A fitted model's guesses for materials that may not exist

compound; space group; theory; remark; predicted band gap [eV]
Ni5Ti6TeO18; P4mm; ML-r²SCAN+rVV10; -; 0.16
strontium titanium oxide SrTi6O13; P-1; ML-r²SCANh; -; 4.02
AgNa2As; Fm-3m; ML-r²SCAN+rVV10; -; 0.68
hafnium gallium aluminum germanide HfGaAlGe; I-4m2; ML-r2SCAN; -; 0.00
NaSr3AlSb2Se2; P2/m; ML-r2SCAN; -; 1.05
vanadium palladium telluride VPd6Te; P4/mmm; ML-r2SCAN; -; 0.00
SrIr2As2; P4/nmm; ML-r2SCAN; -; 0.00
Ti4Zn3Al; Pmmm; ML-r2SCAN; -; 0.00
Fr8Sb2Se; P-1; ML-r2SCAN; -; 0.42
TiTaRu2CuGeSi; Cc; ML-r2SCAN; -; 0.50
Sc4Pd3Pt; P4/mmm; ML-r2SCAN; -; 0.00
intermetallic BaSn2LaIn4; R-3m; ML-r2SCAN; -; 0.00
intermetallic Er5Pd2Au; Pnma; ML-r2SCAN; 4f levels left out; 0.00
intermetallic Eu3Rh4Ga4; I-43m; ML-r2SCAN; -; 0.00
PbZn2SiN4; Pmn21; ML-r2SCAN; -; 0.80
C30H30Dy2N2O16; P-1; ML-r²SCAN+rVV10; 4f levels left out; 3.47
scandium cobalt arsenide Sc3CoAs2; Pnma; ML-r2SCAN; -; 0.00
uranium ruthenium silicide U3Ru4Si4; Immm; ML-r2SCAN; -; 0.00
tin chromium fluoride SnCrF6; C2/m; ML-r²SCAN+U+rVV10; -; 1.25
C14H26CdO20Mo2; P21; ML-r²SCAN+rVV10; -; 3.01
Nb2PS4I2; Cm; ML-vdW-DF-cx; -; 0.76
Ac3Ge2BiS10; Cmc21; ML-r²SCAN+rVV10; -; 2.16
intermetallic Ti5VNi4; I213; ML-r2SCAN; -; 0.00
Tb6Ge15Ir10Os; Ibam; ML-r2SCAN; 4f levels left out; 0.00